Crystal	Functional	Remark	E [GPa]
a-N$_{0.77}$Ti$_{0.23}$ (ρ = 2.714 g/cm³)	ML-r2SCAN+rVV10	a learned potential made the glass	225